At the ML-r2SCAN with HSE06 band edges level, the N$_{\mathrm{Se}}$ defect in Ca$_{3}$SeS$_{2}$ in P$\bar{3}$m1 (remark: further charges may be stable) shows a transition level above valence band (+1/0) of 0.5 eV. At the ML-DFT-HSE06 level, Si on B's site in BP in P63mc (remark: further charges may be stable) shows a transition level above valence band (+1/0) of 1.7 eV. At the ML-DD-RSH-CAM level, the Nb$_{\mathrm{Hf}}$ defect in HfCa$_{2}$O$_{4}$ in Pbam (remark: further charges may be stable) shows a transition level above valence band (+1/0) of 4.4 eV. According to ML-r2SCAN with HSE06 band edges, Li on Sr's site in BaSrZn2O2Se2 in P3m1 (remark: further charges may be stable) has a transition level above valence band (+1/0) of 0.1 eV. According to ML-DFT-HSE06, the F$_{\mathrm{O}}$ defect in triclinic NbBiO$_{4}$ (remark: further charges may be stable) has a transition level above valence band (+1/0) of 3.3 eV. At the ML-DFT-HSE06 level, the V$_{\mathrm{Ge}}$ defect in TiFe$_{2}$Ge in Fm$\bar{3}$m (remark: further charges may be stable) shows a transition level above valence band (+1/0) of 0.5 eV. At the ML-DFT-HSE06 level, the F$_{\mathrm{O}}$ defect in VO$_{5}$S in P2$_{1}$/c (remark: further charges may be stable) shows a transition level above valence band (+1/0) of 1.4 eV. At the ML-r2SCAN with HSE06 band edges level, the H$_{\mathrm{i}}$ defect in WCaON$_{2}$ in Pmc2$_{1}$ (remark: further charges may be stable) shows a transition level above valence band (+1/0) of 2.1 eV. At the ML-DFT-HSE06 level, the V$_{\mathrm{O}}$ defect in TiPb$_{8}$Ge$_{2}$O$_{14}$ in C2 (remark: further charges may be stable) shows a transition level above valence band (+1/0) of 2.3 eV. According to ML-r2SCAN with HSE06 band edges, interstitial Li in RbNa2BO3 in Pmmn (remark: further charges may be stable) has a transition level above valence band (+1/0) of 4.6 eV. According to ML-DD-RSH-CAM, the Y$_{\mathrm{Hg}}$ defect in wurtz-stannite HgCu$_{2}$SiSe$_{4}$ (remark: further charges may be stable) has a transition level above valence band (+1/0) of 1.4 eV. At the ML-DFT-HSE06 level, H vacancy in LiMg4Os2H13 in P63/mmc (remark: further charges may be stable) shows a transition level above valence band (+1/0) of 3.2 eV.